Values estimated by a neural network for possibly hypothetical materials (not first-principles results):

At the ML-HSE06 on a learned potential's paths level, Cd migration by the interstitial mechanism in Cd4TeS3 (space group P-43m) (charge: 2, path: the easiest) shows a migration energy ΔE<sub>m</sub> of 0.46 eV. According to ML-HSE06 on a learned potential's paths, Cu migration by the vacancy mechanism in CuH3IO6·H2O (space group P212121) (charge: 2, path: the easiest) has a migration energy ΔE<sub>m</sub> of 1.26 eV. According to ML-r2SCAN on a learned potential's paths, migration of the Na vacancy in orthorhombic NaCd<sub>2</sub>GaS<sub>4</sub> (space group Pmn2<sub>1</sub>) (ion charge: 1, path: the easiest) has a migration energy ΔE<sub>m</sub> of 0.72 eV. According to ML-r2SCAN on a learned potential's paths, interstitial Zn diffusion in cubic ordered ZnSe<sub>0.25</sub>S<sub>0.75</sub> (space group P-43m) (ion charge: 2, path: the easiest) has a migration energy ΔE<sub>m</sub> of 0.60 eV. At the ML-r2SCAN on a learned potential's paths level, migration of the Se vacancy in tetragonal LiBSe<sub>2</sub> (space group P-4m2) (ion charge: -2, path: the easiest) shows a migration energy ΔE<sub>m</sub> of 1.05 eV. At the ML-r2SCAN on a learned potential's paths level, migration of the Ga vacancy in tetragonal LaMg<sub>4</sub>Ga<sub>3</sub> (space group P4/mmm) (path: the easiest) shows a migration energy ΔE<sub>m</sub> of 1.18 eV. At the ML-r2SCAN on a learned potential's paths level, migration of the S vacancy in cubic Ba<sub>2</sub>ZnUS<sub>6</sub> (space group Fm-3m) (ion charge: -2, path: the easiest) shows a migration energy ΔE<sub>m</sub> of 0.59 eV. According to ML-r2SCAN on a learned potential's paths, migration of the Mg vacancy in orthorhombic Ca<sub>3</sub>MgZr<sub>6</sub>Ti<sub>2</sub>N<sub>4</sub> (space group Cmcm) (path: the easiest) has a migration energy ΔE<sub>m</sub> of 1.26 eV. According to ML-r2SCAN on a learned potential's paths, migration of the Ga vacancy in cubic Ga<sub>8</sub>ZnAs<sub>7</sub> (space group F-43m) (ion charge: 3, path: the easiest) has a migration energy ΔE<sub>m</sub> of 1.60 eV. According to ML-HSE06 on a learned potential's paths, migration of the Cu vacancy in trigonal RbCu<sub>3</sub>S<sub>2</sub> (space group P-3m1) (ion charge: 2, path: the easiest) has a migration energy ΔE<sub>m</sub> of 0.92 eV. According to ML-r2SCAN on a learned potential's paths, interstitial Cu diffusion in orthorhombic copper germanium selenide (space group Imm2) (path: the easiest) has a migration energy ΔE<sub>m</sub> of 0.15 eV. According to ML-HSE06 on a learned potential's paths, Zn migration by the vacancy mechanism in MgZn2F6 (space group P42/mnm) (charge: 2, path: the easiest) has a migration energy ΔE<sub>m</sub> of 0.83 eV.